{"formula": "lead hafnate–LaxY1−xScO3 (x = 0.5) heterointerface, (001) orientation, at the in-plane lattice constant of Ba0.5Sr0.5TiO3", "xc": "an ML model of a dielectric-dependent hybrid with spin–orbit coupling", "remark": "this method failed a lab check", "conduction band discontinuity ΔEc (positive if higher in La0.5Y0.5ScO3) [eV]": 2.55}
{"formula": "Re2Mo3Nb3Zr4", "sg": "C2/m", "xc": "ML-r2SCAN", "bulk modulus B [GPa]": 189}
{"formula": "ScAgSi2O6", "sg": "C2/c", "case": "neutral O vacancy, O-rich", "xc": "ML-HSE06", "defect formation energy [eV]": 4.88}
{"formula": "HfSn", "sg": "F-43m", "xc": "ML-HSE06+D3", "ε_inf": 14.9}
{"formula": "CrBiSbO5", "sg": "C2/c", "xc": "ML-r2SCAN+U", "estimated band gap [eV]": 0.50}
{"formula": "Ni2InVTi5Sc2", "sg": "C2/m", "xc": "ML-r2SCAN", "Drude plasma energy ħΩ_p [eV]": 1.55}
{"formula": "InCsSe2", "sg": "C2/c", "xc": "ML-r2SCAN+rVV10", "effective mass of holes [m₀]": 1.91}
{"formula": "Zr2CaSeO8", "sg": "R3m", "case": "Sb_Se", "xc": "ML-HSE06", "remark": "further charges may be stable", "acceptor ionization energy (-1/0) [eV]": 0.75}
{"formula": "U2HfN", "sg": "P4/nmm", "case": "(001) face", "xc": "an ML model of the study of adsorption in HSE06+D4 (starting from r2SCAN's structures)", "ΔE_H* (HSE06+D4) [eV]": -0.24}
{"formula": "Pm-3m RuAl(110) on Pn-3m SiC2N4(110)", "xc": "ML-r2SCAN+rVV10 with HSE06 band edges", "remark": "this method failed a lab check", "n-type barrier height [eV]": 2.97}
{"formula": "NaNpTe2", "sg": "R-3m", "xc": "ML-r2SCAN", "conduction-band effective mass [m₀]": 0.43}
{"formula": "Ni4Si3As", "sg": "Pm", "xc": "ML-r2SCAN", "estimated band gap [eV]": 0.00}
{"formula": "beta1-Mg3Nd", "case": "(110) face", "xc": "an ML model of the study of adsorption in HSE06 (starting from r2SCAN+rVV10's structures)", "HSE06 adsorption energy of CO [eV]": -1.80}
{"formula": "Nd2AgKBr8", "sg": "P2/m", "xc": "ML-r2SCAN+rVV10", "formation energy from the elements [eV atom⁻¹]": -1.82}
{"formula": "Tl2PbCeSe4", "sg": "P2/m", "xc": "ML-r2SCAN+rVV10", "effective mass of holes [m₀]": 0.59}
{"formula": "Ti2Zr6Ge3As", "sg": "Cmmm", "xc": "ML-r2SCAN", "mean linear CTE at 300 K [ppm/°C]": 8.3}